Output of a DFT surrogate for possibly hypothetical materials (not first-principles results).

When La3Ce3PaO13 [R3] is calculated with ML-r2SCAN, quasi-harmonic to first order, the average linear CTE at 300 K (r2SCAN) is 9.4 ppm/K.